Learned estimates of DFT results for materials that may not exist (not simulated directly)

[ML-r2SCAN] Cs3KSi6Sn2O18 (P21/c), Si and Sn on each other's sites, charge: 0: energy to exchange two nearby atoms = 2.8 eV
[ML-r2SCAN+rVV10] a-La₀.₆₃Mg₀.₃₇O₁.₃₁₅ (remark: a learned potential made the glass): Young's modulus = 86 GPa
[ML-HSE06] (110) CaAu₂F₈ surface (#12), from the bulk band edges: ionization potential = 10.1 eV
[ML-r2SCAN+U] Mg₃MnO₄ (#65): predicted band gap = 3.2 eV